# Predictions of a model fitted to DFT for known or invented materials

ML-r²SCAN run on Y₄Ru₂Pt (R-3m, #166) finished: predicted band gap = 0.00 eV
ML-r²SCAN run on Tl₂In (P6₃/mmc, #194) finished: predicted band gap = 0.00 eV
ML-r²SCAN run on La₁₆Cu₁₅ZnSb₃₂ (I-42m, #121) finished: predicted band gap = 0.00 eV
ML-r²SCAN run on Er₂Te₄SO₁₄ (P-1, #2) (remark: 4f levels left out) finished: predicted band gap = 4.04 eV
ML-r2SCAN+rVV10 run on ZnAlSb₂ (I-42d, #122) finished: predicted band gap = 0.00 eV
ML-r2SCAN+rVV10 run on Ti2Ni2Pd (P4/mbm) finished: predicted band gap = 0.00 eV
ML-r²SCAN run on TaMo2Si2 (P-3m1) finished: predicted band gap = 0.00 eV
ML-r2SCAN+rVV10 run on Tl₂Bi₃B₂AuO₁₀ (P1, #1) finished: predicted band gap = 1.95 eV